ML-r2SCAN with HSE06 band edges predicts that an interstitial Cl atom (Cl(i)) in monoclinic bismuth scandate (space group #15) (Δμ at the growth limit of lowest defect ΔHf) (remark: further charges may be stable) has a formation energy ΔEf with the Fermi level at the center of the bandgap of 3.32 eV.
an ML model of the study of a defect (r2SCAN, against HSE06's band edges) gives substitutional Li on the Mg site (LiMg) in monoclinic MgBe2S3 (space group #9) (remark: further charges may be stable) a mid-gap defect formation energy in the most favourable chemical-potential limit of -0.22 eV.
ML-r2SCAN with HSE06 band edges gives a missing Se atom (VSe) in orthorhombic Y2W3Se12 (space group #60) (Δμ at the growth limit of lowest defect ΔHf) (remark: further charges may be stable) a formation energy ΔEf with the Fermi level at the center of the bandgap of 2.38 eV.
ML-r2SCAN with HSE06 band edges predicts that substitutional O on the F site (OF) in monoclinic YPtF7 (space group #4) (Δμ at the growth limit of lowest defect ΔHf) (remark: further charges may be stable) has a formation energy ΔEf with the Fermi level at the center of the bandgap of 1.79 eV.
an ML model of the study of a defect (r2SCAN, against HSE06's band edges) gives substitutional Nd on the Bi site (NdBi) in tetragonal Bi2AlSb3 (space group #119) (remark: further charges may be stable) a mid-gap defect formation energy in the most favourable chemical-potential limit of 1.29 eV.
ML-r2SCAN+rVV10 with HSE06 band edges predicts that substitutional Au on the Ir site (AuIr) in cubic CoIrSb6 (space group #201) (Δμ at the growth limit of lowest defect ΔHf) (remark: further charges may be stable) has a formation energy ΔEf with the Fermi level at the center of the bandgap of 0.72 eV.
ML-r2SCAN+rVV10 with HSE06 band edges predicts that an interstitial H atom (H(i)) in tetragonal zinc aluminum telluride (space group #82) (Δμ at the growth limit of lowest defect ΔHf) (remark: further charges may be stable) has a formation energy ΔEf with the Fermi level at the center of the bandgap of 1.74 eV.
ML-r2SCAN with HSE06 band edges predicts that substitutional Hf on the La site (HfLa) in monoclinic LaCuS2 (space group #14) (Δμ at the growth limit of lowest defect ΔHf) (remark: further charges may be stable) has a formation energy ΔEf with the Fermi level at the center of the bandgap of 1.34 eV.
an ML model of the study of a defect (r2SCAN, against HSE06's band edges) predicts that K on Se's site in ZnBe2Se3 (space group Cc) (remark: further charges may be stable) has a mid-gap defect formation energy in the most favourable chemical-potential limit of 3.82 eV.
ML-r2SCAN with HSE06 band edges predicts that an interstitial H atom (H(i)) in trigonal KNi2S3 (space group #164) (Δμ at the growth limit of lowest defect ΔHf) (remark: further charges may be stable) has a formation energy ΔEf with the Fermi level at the center of the bandgap of 1.13 eV.
ML-r2SCAN with HSE06 band edges gives a missing Ag atom (VAg) in monoclinic AgNbO4 (space group #11) (Δμ at the growth limit of lowest defect ΔHf) (remark: further charges may be stable) a formation energy ΔEf with the Fermi level at the center of the bandgap of 2.19 eV.
ML-r2SCAN with HSE06 band edges gives antisite Sc on the Se sublattice (ScSe) in monoclinic ScTeSe (space group #12) (Δμ at the growth limit of lowest defect ΔHf) (remark: further charges may be stable) a formation energy ΔEf with the Fermi level at the center of the bandgap of 3.24 eV.
ML-r2SCAN with HSE06 band edges gives a native Sb interstitial (Sb(i)) in cubic SbY (space group #216) (Δμ at the growth limit of lowest defect ΔHf) (remark: further charges may be stable) a formation energy ΔEf with the Fermi level at the center of the bandgap of 1.98 eV.
ML-r2SCAN with HSE06 band edges predicts that W on Ta's site in Ta2Pd3Se8 (space group Pbam) (in the growth that favours it most) (remark: further charges may be stable) has a formation energy ΔEf with the Fermi level at the center of the bandgap of 0.39 eV.
ML-r2SCAN+rVV10 with HSE06 band edges predicts that antisite O on the Se sublattice (OSe) in triclinic Ge8Se7O (space group #2) (Δμ at the growth limit of lowest defect ΔHf) (remark: further charges may be stable) has a formation energy ΔEf with the Fermi level at the center of the bandgap of 0.73 eV.
ML-r2SCAN with HSE06 band edges gives O vacancy in NiMo3O10 (space group P21/c) (in the growth that favours it most) (remark: further charges may be stable) a formation energy ΔEf with the Fermi level at the center of the bandgap of -0.03 eV.
ML-r2SCAN with HSE06 band edges predicts that antisite Hf on the Ga sublattice (HfGa) in tetragonal CaGa2Hf2O8 (space group #81) (Δμ at the growth limit of lowest defect ΔHf) (remark: further charges may be stable) has a formation energy ΔEf with the Fermi level at the center of the bandgap of -0.13 eV.
ML-r2SCAN with HSE06 band edges predicts that substitutional Cl on the S site (ClS) in orthorhombic AgNbS3 (space group #62) (Δμ at the growth limit of lowest defect ΔHf) (remark: further charges may be stable) has a formation energy ΔEf with the Fermi level at the center of the bandgap of 0.32 eV.
ML-r2SCAN with HSE06 band edges gives substitutional Sc on the Ge site (ScGe) in tetragonal Be3GeP2Te2 (space group #115) (Δμ at the growth limit of lowest defect ΔHf) (remark: further charges may be stable) a formation energy ΔEf with the Fermi level at the center of the bandgap of 1.58 eV.
ML-r2SCAN with HSE06 band edges predicts that substitutional S on the P site (SP) in tetragonal zinc diphosphide (space group #96) (Δμ at the growth limit of lowest defect ΔHf) (remark: further charges may be stable) has a formation energy ΔEf with the Fermi level at the center of the bandgap of 1.47 eV.
ML-r2SCAN with HSE06 band edges predicts that substitutional Li on the Mg site (LiMg) in orthorhombic MgZn2S3 (space group #44) (Δμ at the growth limit of lowest defect ΔHf) (remark: further charges may be stable) has a formation energy ΔEf with the Fermi level at the center of the bandgap of -0.09 eV.
ML-r2SCAN with HSE06 band edges gives a missing Mg atom (VMg) in orthorhombic CaMgGe (space group #62) (Δμ at the growth limit of lowest defect ΔHf) (remark: further charges may be stable) a formation energy ΔEf with the Fermi level at the center of the bandgap of 0.73 eV.
ML-r2SCAN with HSE06 band edges gives interstitial N in ZrGeO4 (space group I41/a) (in the growth that favours it most) (remark: further charges may be stable) a formation energy ΔEf with the Fermi level at the center of the bandgap of 6.23 eV.
an ML model of the study of a defect (r2SCAN, against HSE06's band edges, with one trapped carrier's self-interaction removed) gives substitutional Pm on the Na site (PmNa) in orthorhombic Na2SrCl4 (space group #63) (remark: further charges may be stable) a mid-gap defect formation energy in the most favourable chemical-potential limit of -1.94 eV.
an ML model of the study of a defect (r2SCAN, against HSE06's band edges) gives substitutional In on the Ti site (InTi) in monoclinic SrPb2NdAlTi3O12 (space group #15) (remark: further charges may be stable) a mid-gap defect formation energy in the most favourable chemical-potential limit of 0.21 eV.
ML-r2SCAN with HSE06 band edges gives a native O interstitial (O(i)) in orthorhombic LaAs3O9 (space group #63) (Δμ at the growth limit of lowest defect ΔHf) (remark: further charges may be stable) a formation energy ΔEf with the Fermi level at the center of the bandgap of 2.92 eV.
ML-r2SCAN+rVV10 with HSE06 band edges predicts that substitutional La on the Sr site (LaSr) in monoclinic Sr2GaSiP (space group #11) (Δμ at the growth limit of lowest defect ΔHf) (remark: further charges may be stable) has a formation energy ΔEf with the Fermi level at the center of the bandgap of 0.27 eV.
ML-r2SCAN+rVV10 with HSE06 band edges predicts that antisite Zn on the Hg sublattice (ZnHg) in cubic ordered Hg0.25Zn0.75S (space group #215) (Δμ at the growth limit of lowest defect ΔHf) (remark: further charges may be stable) has a formation energy ΔEf with the Fermi level at the center of the bandgap of -0.08 eV.
ML-r2SCAN with HSE06 band edges gives a missing Ba atom (VBa) in orthorhombic BaSrYSbO6 (space group #16) (Δμ at the growth limit of lowest defect ΔHf) (remark: further charges may be stable) a formation energy ΔEf with the Fermi level at the center of the bandgap of 0.03 eV.
ML-r2SCAN+rVV10 with HSE06 band edges predicts that substitutional F on the Se site (FSe) in orthorhombic tin selenide (space group #62) (Δμ at the growth limit of lowest defect ΔHf) (remark: further charges may be stable) has a formation energy ΔEf with the Fermi level at the center of the bandgap of 0.86 eV.
ML-r2SCAN with HSE06 band edges predicts that substitutional Pd on the vanadium site (Pd(V)) in rhombohedral Li4VNb3O12 (space group #146) (Δμ at the growth limit of lowest defect ΔHf) (remark: further charges may be stable) has a formation energy ΔEf with the Fermi level at the center of the bandgap of 1.67 eV.
ML-r2SCAN with HSE06 band edges predicts that a missing B atom (VB) in tetragonal GaBP2 (space group #122) (Δμ at the growth limit of lowest defect ΔHf) (remark: further charges may be stable) has a formation energy ΔEf with the Fermi level at the center of the bandgap of 2.91 eV.